Crystal; Symmetry; Theory; Distance to the next conduction band of its spin [eV]
SrCr(SbO4)2; C2/m; ML-r2SCAN+U; 1.60
NaGe2V3O9; P63/mmc; ML-r2SCAN+U; 0.00
Cl9F3Fe2Ra2Rb2; P312; ML-r2SCAN+U; 0.01
Cs3F6FeTl2; C2/m; ML-DFT-r2SCAN; 0.19